ML-DFT-r2SCAN predicts that orthorhombic MnFe$_2$Ir in Amm2 has a ħω_p of 3.57 eV.

ML-DFT-r2SCAN predicts that monoclinic Mg$_3$CuGa$_3$ in C2/m has a ħω_p of 5.57 eV.

ML-DFT-r2SCAN gives monoclinic ScCrOSe$_2$ in C2/m a ħω_p of 0.63 eV.

ML-DFT-r2SCAN predicts that trigonal Ba$_5$Sr$_9$GaPt$_2$ in P3m1 has a ħω_p of 1.26 eV.